Approximate values from a learned model for materials that may not exist

Within ML-r2SCAN, Ta2Nb3Ag2Sn (R3m) is found to have a ΔH_f of 0.05 eV atom⁻¹.
Bi2Fe2Cr2O9 (C2/c) was studied in ML-r2SCAN+U, where its ΔH_f equals -1.81 eV atom⁻¹.
Within ML-r2SCAN, Al3InP4 (I-42m) is found to have a ΔH_f of -0.63 eV atom⁻¹.
Rb2AgAsSe4 (Fddd) was studied in ML-r2SCAN+rVV10, where its ΔH_f equals -0.68 eV atom⁻¹.